# Values estimated by a neural network for real and hypothetical materials (not calculations)

When Ba5Na2Al5Ag3Te10S5 (No. 156) is calculated with ML-r2SCAN+rVV10, the energy offset between the first and second valence bands is 0.024 eV. When Ca2AgBiO6 (No. 14) is calculated with ML-r2SCAN, the energy offset between the first and second valence bands is 0.000 eV. We ran ML-r2SCAN on C5H8N4O4 (No. 2) and found that its energy offset between the first and second valence bands is 0.037 eV. We ran ML-r2SCAN+rVV10 on BaAl2Te4Se2 (No. 61) and found that its energy offset between the first and second valence bands is 0.000 eV. When LiAgGa2Se4 (I-4) is calculated with ML-r2SCAN, the energy offset between the first and second valence bands is 0.104 eV. We ran ML-r2SCAN on LiBSe2 (No. 15) and found that its energy offset between the first and second valence bands is 0.263 eV. We ran ML-r2SCAN+rVV10 on Rb2Zr3Ru3PtI24 (C2/m) and found that its energy offset between the first and second valence bands is 0.017 eV. We ran ML-r2SCAN on Li4Y3AsS8 (R-3m) and found that its energy offset between the first and second valence bands is 0.696 eV. When Li4Gd3AsS8 (No. 1) is calculated with ML-r2SCAN, the energy offset between the first and second valence bands is 0.476 eV. We ran ML-r2SCAN+rVV10 on C4Cl4BaO6 (No. 19) and found that its energy offset between the first and second valence bands is 0.000 eV. When HgAlPSe (No. 160) is calculated with ML-r2SCAN+rVV10, the energy offset between the first and second valence bands is 0.000 eV. When YAuSTe (Cmme) is calculated with ML-r2SCAN, the energy offset between the first and second valence bands is 0.400 eV. When FrCaRhF6 (No. 74) is calculated with ML-r2SCAN, the energy offset between the first and second valence bands is 0.021 eV. When CaHgTi2O6 (Pmc21) is calculated with ML-r2SCAN, the energy offset between the first and second valence bands is 0.003 eV. When K3La3CeS8 (No. 166) is calculated with ML-r2SCAN+rVV10, the energy offset between the first and second valence bands is 0.003 eV. When LiDyS2 (No. 166) is calculated with ML-r2SCAN, the energy offset between the first and second valence bands is 0.020 eV.